At the ML model of a dielectric-dependent hybrid + spin-orbit coupling level, the β-(Al₀.₃₇₅Ga₀.₆₂₅)₂O₃/β-(Al₀.₆₂₅Ga₀.₃₇₅)₂O₃ interface on a (001) β-Al₁.₂₅In₀.₂₅Ga₀.₅O₃ substrate (remark: this method failed a lab check) shows an electron barrier from the first layer into the second of 0.49 eV.
According to ML-r2SCAN+rVV10, a-B₀.₃₁Si₀.₂₈Y₀.₂₃Al₀.₁₈O₁.₆₄ (remark: a learned potential made the glass) has a density of 3.15 g/cm³.
At the ML-r2SCAN level, Tm₃Ta₂AgRh₂ in I-4m2, No. 119 shows a formation energy of -0.44 eV/atom.
According to ML-r2SCAN+rVV10, a-As₁₃Ge₇Sb₃₃Te₄₇ (remark: a learned potential made the glass) has a Young's modulus of 22.8 GPa.
According to ML-RPBE, the (0001) surface of Li4CuGa2 in R-3m has an adsorption energy of H by RPBE of 0.06 eV.
At the ML-DD-RSH-CAM level, Pb on Ge's site in SnGe3O8 in Immm (remark: further charges may be stable) shows a transition level above valence band (+1/0) of 1.05 eV.
According to ML-r2SCAN, Yb2Zn5In5CuIr in P4/mmm has a formation energy of -0.30 eV/atom.
At the ML-r2SCAN+rVV10 level, MgCd2ZnTe4 in I-4 shows a shear modulus of 15.3 GPa.
According to ML-r2SCAN, Mg3MnNi2 in Fd-3m has a formation energy of -0.14 eV/atom.
At the ML-r2SCAN+rVV10 level, La₂MgTe₉P₆C₂ in Cmc2₁, No. 36 (calculated at 300 K) shows an isotopically pure lattice thermal conductivity of 0.96 W/(m K).
At the ML-HSE06 + spin-orbit coupling level, the InAlAs (50% In)/In₀.₁₈₇₅Al₀.₈₁₂₅As₀.₈₁₂₅Sb₀.₁₈₇₅ interface on a (001) InAs₀.₁₂₅P₀.₈₇₅ substrate (remark: this method failed a lab check) shows an electron barrier from the first layer into the second of 0.36 eV.
At the ML-HSE06 level, Rb₂MnSe₂ in Ibam, No. 72 shows a predicted band gap of 3.15 eV.
According to ML-r2SCAN, a-BiBaOxNy (Bi:Ba = 64:36, O:N = 68:32) (remark: a learned potential made the glass) has a static dielectric constant of 19.6.
At the ML-r2SCAN+U level, Yb₄MnFe₃B₂₀Te₃₀S₁₀ in C2/m, No. 12 shows a hole mass of 7.0 m_e.
According to ML-r2SCAN, Ti₃NbFe₂C₄ in P-3m1, No. 164 has a resistivity at 300 K of 49 μΩ cm.
At the ML-HSE06 + spin-orbit coupling level, the Al₀.₂₅Ga₀.₇₅As₀.₉₃₇₅P₀.₀₆₂₅/Al₀.₆₈₇₅Ga₀.₃₁₂₅As₀.₈₇₅P₀.₁₂₅ interface on a (001) Al₀.₂₅Ga₀.₇₅As substrate (remark: this method failed a lab check) shows a hole barrier from the first layer into the second of 0.28 eV.